Estimates, from a fitted model

# ML-estimated melting temperature [K]; ML-estimated enthalpy of formation from the elements [eV/atom]; ML-estimated Debye temperature θ_D [K]; ML-estimated compression modulus [GPa]
HoLiSe2 1700, -1.91, 247, 44.3
Ge4Ir [P-1] 1200, -0.22, 322, 129
Ga2Ni3S2 1100, -0.56, 321, 96
SbPRu 1500, -0.39, 457, 144
AgMgP [Pnma] 1400, -0.41, 325, 76
ScB3 2700, -0.71, 993, 185
Hg3Zr2I6Cl8 610, -1.13, 121, 13.1
FO 110, -0.08, 160, 4.48